A fitted model's guesses for materials that may not exist (not simulated directly).

ML-r2SCAN+U gives BaNbO4 [C2/m] an electron effective mass of 2.08 electron masses. ML-DFT-r2SCAN predicts that the gadolinium yttrium oxide Gd3Y13O24 [C2, No. 5] has a formation energy of -3.86 eV per atom. an ML model of the study of adsorption in HSE06+D4 (starting from r2SCAN's structures) gives the (109) surface plane of intermetallic V3Hf4 [I4/mmm, No. 139] an adsorption energy of S by HSE06+D4 of -3.88 eV. ML-r2SCAN+rVV10 predicts that amorphous Al46Sn33Zn21 oxide (remark: a learned potential made the glass) has a density of 5.01 g/cm³. ML-DFT-HSE06 gives the lanthanum aluminum selenide La3AlSe6 [Cmc2_1, No. 36] an estimated band gap of 2.71 eV. ML-r2SCAN+rVV10 gives Pm-3m LaAlO3(110) on P-4m2 InGaAs2(112) [zincblende (110)] (remark: this method failed a lab check) a work of separation of 0.99 J/m². an ML model of the study of adsorption in HSE06 (starting from r2SCAN's structures) gives the (100) surface plane of intermetallic Sr2Pd6Bi [C2/m, No. 12] an adsorption energy of H by HSE06 of -0.70 eV. ML-r2SCAN+rVV10 predicts that glassy SrO-ZnO-SiO2 (molar ratio 39:34:27) (remark: a learned potential made the glass) has a formation energy of -2.71 eV/atom. an ML model of the study of adsorption in HSE06+D4 (starting from r2SCAN+rVV10's structures) gives the (010) surface of Y2Ni3 [Cmcm] an adsorption energy of S by HSE06+D4 of -3.17 eV. ML-DFT-PBEsol predicts that Sc2B3C3 [P6_3/mcm, No. 193] has a bulk modulus of 214 GPa. ML-DFT-HSE06 gives In2SiS3 [P-1, No. 2] an electronic permittivity of 7.63. ML-DFT-r2SCAN gives Be9O6N2 [P6_3/mmc, No. 194] a static dielectric constant of 8.0.